Approximate values from a learned model for possibly hypothetical materials:

We ran ML-r²SCAN on ordered In0.75Ga0.25Co4 (Cmmm) and found that its width of hyperbolic range is 0.000 eV.
We ran ML-r²SCAN on Y2PtAu (Pmc21) and found that its width of hyperbolic range is 0.000 eV.
When NiMn2Se4 (C2/m) is calculated with ML-r²SCAN, the width of hyperbolic range is 0.000 eV.
When Al2AuSn (P21/m) is calculated with ML-r²SCAN, the width of hyperbolic range is 0.000 eV.